Approximate values from a learned model for known or invented materials (not first-principles results)

Formula; Space group; Case; Method; Remark; Result
Ni₅Sb; P6₃22, hexagonal; -; ML-GGA-PBEsol; -; bulk elastic modulus 204 GPa
Ho₅Al₃; I4/mcm, tetragonal; (102)-oriented surface; ML-r²SCAN; -; WF 3.40 eV
amorphous Sb28Ga10Te48Se14; -; -; an ML model of a learned potential; -; ρ_mass 5.67 g/cm3
Ru₂B₃ on BAs(001); -; -; ML-r²SCAN with HSE06 band edges; this method failed a lab check; n-type barrier height 1.32 eV
monolayer h-BN on NbSe2; -; -; ML-r²SCAN+rVV10; -; rigid work of separation 0.27 J/m2
CuCd₃InS₅; C2/m, monoclinic; -; ML-r²SCAN; -; predicted energy band gap 0.31 eV
amorphous Al53Si47 oxynitride with 39% N; -; -; ML-r²SCAN+rVV10; a learned potential made the glass; formation energy relative to the pure elements -2.29 eV atom⁻¹
InW on amorphous Al2O3; -; -; ML-r²SCAN; "a learned potential made the glass; this method failed a lab check"; gate electrode EWF 4.12 eV
CaHgO₂; R-3m, rhombohedral; -; ML-DD-RSH-CAM with spin-orbit coupling; -; predicted energy band gap 5.25 eV
LaSnSbO6; P312; -; ML-r²SCAN; -; predicted energy band gap 3.99 eV
D03 Fe₃Si(111)/trigonal SiO₂(01-11) stack; -; -; ML-r²SCAN+rVV10 with HSE06 band edges; this method failed a lab check; n-type barrier height 3.20 eV
Ca₂PtO₆; P-3m1, trigonal; (10-11)-oriented surface; ML-r²SCAN; -; WF 5.85 eV
Ta₃WRe₂C; Fd-3m, cubic; -; ML-HSE; -; predicted energy band gap 0.00 eV
ordered K₄.₅Na₃.₅Li₈Fe₃O₁₇; P-3, trigonal; -; ML-HSE; -; predicted energy band gap 2.56 eV
Aea2 Si2CN4(100) on Pnma Ca2Si(001); -; -; ML-r²SCAN+rVV10; this method failed a lab check; work of separation W_sep 1.61 J/m2
P63/mmc NiAs(10-11) on R-3m MgB9N(0001); -; -; ML-r²SCAN+rVV10 with HSE06 band edges; this method failed a lab check; n-type barrier height 1.29 eV
ScTaO₄; I4₁/a, tetragonal; -; ML-r²SCANh; -; static dielectric constant 37.8
LaLu₈Ag₇Te₁₇; P2₁, monoclinic; -; ML-HSE; -; formation energy -1.15 eV atom⁻¹
Sc3SbC4; C2/m; (111) surface; ML-r²SCAN+rVV10; -; surface energy σ 1.10 J/m2
Ga3AlP4; P-43m; Al migration by the interstitial mechanism, charge: 3, path: the easiest; ML-HSE06 on a learned potential's paths; -; diffusion energy barrier 1.31 eV
AuSn₃Se₂; I4/mmm, tetragonal; (001)-oriented surface; ML-r²SCAN+rVV10; -; WF 4.10 eV
ordered ZrSn₀.₅Ge₀.₅As; R3m, rhombohedral; -; ML-r²SCAN+rVV10; -; formation energy -0.76 eV atom⁻¹
Hf; Im-3m, cubic; single sulfur impurity atom; ML-r²SCAN; -; impurity solution energy relative to its pure element -0.65 eV
CaNH; I4mm, tetragonal; -; ML-r²SCAN; -; formation energy -0.89 eV atom⁻¹
TlLuW2O8; C2/c; -; ML-r²SCAN; -; bulk elastic modulus 109 GPa
VSe₂ contact to 1L-WSi₂N₄; -; -; ML-r²SCAN+rVV10; -; rigid work of separation 0.31 J/m2
Ba₃Pd₄H₁₂; P-6m2, hexagonal; -; ML-r²SCAN; -; predicted energy band gap 0.00 eV
PbSnO₃; Pm-3m, cubic; -; ML-G0W0 with spin-orbit coupling; -; predicted energy band gap 2.69 eV
Mn₃PtSe₈; R-3m, rhombohedral; -; ML-r²SCAN+rVV10; without LO-TO splitting; ω_max(Γ) 286 cm-1
Li(110)/HfSi(210) (FeB structure); -; -; ML-r²SCAN+rVV10; this method failed a lab check; work of separation W_sep 1.81 J/m2
β-AlIn₀.₅Ga₀.₅O₃/β-In₀.₂₅Ga₁.₇₅O₃ heterojunction, pseudomorphic on β-Al₀.₂₅In₀.₅Ga₁.₂₅O₃(010); -; -; an ML model of a dielectric-dependent hybrid + spin-orbit coupling; this method failed a lab check; valence-band offset (β-AlIn₀.₅Ga₀.₅O₃ minus β-In₀.₂₅Ga₁.₇₅O₃) -0.07 eV
Li5AgIn4Al2Te12; I-4; Li migration by the vacancy mechanism, charge: 1, path: the easiest; ML-r²SCAN on a learned potential's paths; -; diffusion energy barrier 0.66 eV